ML-estimated modulus of rigidity of GdRu2B2 is 78 gigapascals at RT.
The standard ML-estimated isotropic shear modulus of tetragonal Se2Br2O5 (space group P-421c, No. 114) is 6.2 gigapascals.